Ca3MgO4 (P4/mmm), at 300 K
functional: ML-r2SCAN
heat capacity at constant volume (C$_{v}$): 2.71 MJ/(m³ K)